Estimated by a model fitted to DFT

trigonal PtSe2(0001) grown on tetragonal SnO2(100) was studied in ML-estimated r²SCAN+rVV10 (remark: this method failed a lab check: work of separation), where its work of separation W_sep equals 0.4 J/m².
bcc W(110) grown on orthorhombic SrSnO3(010) was studied in ML-estimated r²SCAN+rVV10 (remark: this method failed a lab check: work of separation), where its work of separation W_sep equals 3 J/m².
monoclinic Pd7Se2(001) grown on orthorhombic IrGe(011) was studied in ML-estimated r²SCAN+rVV10, where its work of separation W_sep equals 2.5 J/m².
Within ML-estimated r²SCAN+rVV10, bcc Nb(110) grown on tetragonal K2PtCl4(001) (remark: this method failed a lab check: work of separation) is found to have a work of separation W_sep of 0.2 J/m².
Within ML-estimated r²SCAN+rVV10, tetragonal MoSi2(001) grown on cubic MgTe2(100) (remark: this method failed a lab check: work of separation) is found to have a work of separation W_sep of 0.8 J/m².
γ′-Cu3Al(100) grown on rhombohedral Ni3S2(01-12) was studied in ML-estimated r²SCAN+rVV10, where its work of separation W_sep equals 2.4 J/m².
Within ML-estimated r²SCAN+rVV10, cubic Ir(100) grown on half-Heusler VFeSb(100) (remark: this method failed a lab check: work of separation) is found to have a work of separation W_sep of 4.3 J/m².
Within ML-estimated r²SCAN+rVV10, the interface between Pd(001) and ZrSi2(001) (remark: this method has passed no lab check, and failed one on pairs that react) is found to have a work of separation W_sep of 4.3 J/m².
tetragonal Hf3Ge(110) grown on cubic GaAs(110) was studied in ML-estimated r²SCAN+rVV10 (remark: this method failed a lab check: work of separation), where its work of separation W_sep equals 3 J/m².
Within ML-estimated r²SCAN+rVV10, orthorhombic SiS2(110) grown on tetragonal BaWO4(112) is found to have a work of separation W_sep of 0.2 J/m².
Within ML-estimated r²SCAN+rVV10, hexagonal CdS(10-10) grown on hexagonal SrAgP(10-10) is found to have a work of separation W_sep of 0.6 J/m².
orthorhombic RuB2(100) grown on β′-NbRu(110) was studied in ML-estimated r²SCAN+rVV10, where its work of separation W_sep equals 4.7 J/m².
orthorhombic CaBr2(110) grown on cubic BP(110) was studied in ML-estimated r²SCAN+rVV10, where its work of separation W_sep equals 0.3 J/m².
Bi(0001) on Si-ended Mo5Si3(110) (W5Si3 structure) was studied in ML-estimated r²SCAN+rVV10 (remark: this method has passed no lab check, and failed one on pairs that react), where its work of separation W_sep equals 0.8 J/m².
Within ML-estimated r²SCAN+rVV10, trigonal Ag2F(01-11) grown on rhombohedral Pt3Te4(0001) is found to have a work of separation W_sep of 0.8 J/m².
Within ML-estimated r²SCAN+rVV10, hexagonal Ru(10-10) grown on PbFCl-type CaHBr(001) (remark: this method failed a lab check: work of separation) is found to have a work of separation W_sep of 0.5 J/m².
F-43m InSb(110) on I-42m Cu2CdSnTe4(001) was studied in ML-estimated r²SCAN+rVV10, where its work of separation W_sep equals 0.4 J/m².
P213 PdGa(100) on P42/mnm ZnF2(100) was studied in ML-estimated r²SCAN+rVV10 (remark: this method failed a lab check: work of separation), where its work of separation W_sep equals 0.6 J/m².
the interface between Sc(0001) and MoO2(010) was studied in ML-estimated r²SCAN+rVV10 (remark: this method has passed no lab check, and failed one on pairs that react), where its work of separation W_sep equals 4.1 J/m².
B2 VTc(110) grown on tetragonal Nb4N5(100) was studied in ML-estimated r²SCAN+rVV10, where its work of separation W_sep equals 3.3 J/m².
Fm-3m Al(111) on Fm-3m PbS(100) was studied in ML-estimated r²SCAN+rVV10 (remark: this method failed a lab check: work of separation), where its work of separation W_sep equals 0.8 J/m².
orthorhombic Fe3Al2Si4(001) grown on hexagonal Ti2InN(0001) was studied in ML-estimated r²SCAN+rVV10, where its work of separation W_sep equals 4.3 J/m².
Within ML-estimated r²SCAN+rVV10, the interface between Pd(111) and B-terminated ScB2(0001) (remark: this method has passed no lab check, and failed one on pairs that react) is found to have a work of separation W_sep of 4.7 J/m².
Within ML-estimated r²SCAN+rVV10, R-3 MgPdF6(0001) on P63/mmc BN(0001) is found to have a work of separation W_sep of 0.6 J/m².
Cmcm Hf3AlN(001) on Fm-3m PbSe(100) was studied in ML-estimated r²SCAN+rVV10 (remark: this method failed a lab check: work of separation), where its work of separation W_sep equals 2.1 J/m².
cubic LuPd(110) grown on orthorhombic SrCaSi(001) was studied in ML-estimated r²SCAN+rVV10 (remark: this method failed a lab check: work of separation), where its work of separation W_sep equals 1.4 J/m².
Within ML-estimated r²SCAN+rVV10, Fm-3m LaP(100) on P42/mnm ZnF2(100) is found to have a work of separation W_sep of 0.9 J/m².
Within ML-estimated r²SCAN+rVV10, hexagonal Sc2O2S(0001) grown on orthorhombic GeS(100) is found to have a work of separation W_sep of 0.4 J/m².
Fd-3m YIr2(110) on Pm-3m MgPd(100) was studied in ML-estimated r²SCAN+rVV10, where its work of separation W_sep equals 3.4 J/m².
monoclinic Ni3Sn4(001) grown on CsCl-type NdCd(110) was studied in ML-estimated r²SCAN+rVV10, where its work of separation W_sep equals 2.1 J/m².
orthorhombic Ru5Si3(100) grown on TiSi2-type RuAl2(101) was studied in ML-estimated r²SCAN+rVV10 (remark: this method failed a lab check: work of separation), where its work of separation W_sep equals 4.1 J/m².
hcp Tl(10-10) grown on fcc Ni(100) was studied in ML-estimated r²SCAN+rVV10, where its work of separation W_sep equals 2.3 J/m².